ML estimates.

the La2H4S(01-15) surface (R-3m) was studied in ML-DFT (r2SCAN), where its r²SCAN ΔE_ads(F) equals -1.02 eV.